Approximate values from a learned model for known or invented materials (not simulated directly)

compound	space group	theory	energy-harvesting figure of merit FOM_max [GPa]
CuWMoO6	Pc	ML-r2SCAN+U and HSE06	2.62
Bi2Te2Se	R3m	ML-r2SCAN+rVV10 and r2SCAN	0.25
Y3Ge6N11	P4bm	ML-DFT-r2SCAN	3.60
Sr4OBr6	P63mc	ML-r2SCAN+rVV10 and r2SCAN	0.19
Cu2ZnSiS4	Pmn21	ML-DFT-r2SCAN	0.45
IrAsS	P213	ML-DFT-r2SCAN	0.01
LaPO4	P6222	ML-DFT-r2SCAN	0.00
MnTeP4O12	C2	ML-r2SCAN+U and HSE06	2.37
Be3CoFe8O16	P-4m2	ML-r2SCAN+U and HSE06	0.04
BaCaMgSb2	Cmc21	ML-r2SCAN+rVV10 and r2SCAN	1.90
RbAu(BrO3)4	C2	ML-DFT-r2SCAN	0.90
Na4Cd5Sn2Hg2S13	P1	ML-DFT-r2SCAN	2.47
CeVAsO4F3	P1	ML-r2SCAN+U and HSE06	3.82
Ca3ScAlSb4	P21	ML-DFT-r2SCAN	1.34
Na4Ga4SbAs3F24	C2	ML-r2SCAN+U+rVV10 and HSE06	1.95
CdInAlSeTe3	P1	ML-DFT-r2SCAN	0.28
ordered TeSe0.25S0.75Ir	C2	ML-DFT-r2SCAN	0.20
P2S2O9	Cc	ML-DFT-r2SCAN	2.56
Ca2CoSi2O7	P-421m	ML-DFT-r2SCAN	0.55
Zn6Te2SeS3	P-6m2	ML-r2SCAN+rVV10 and r2SCAN	0.03
BaSrZnSbAs	Cmc21	ML-r2SCAN+rVV10 and r2SCAN	1.84
La3(TeO6)(GaO3)	P63	ML-DFT-r2SCAN	0.58
Al9Ge2O16(BO3)	Cm	ML-DFT-r2SCAN	3.18
MgIn2Te2Se2	C2	ML-r2SCAN+rVV10 and r2SCAN	0.52